Surrogate-model predictions (not first-principles results):

amorphous AlSiBiOx (Al:Si:Bi = 61:28:11) was studied in ML-r2SCAN+rVV10 (remark: a learned potential made the glass), where its formation energy per atom equals -2.94 eV per atom.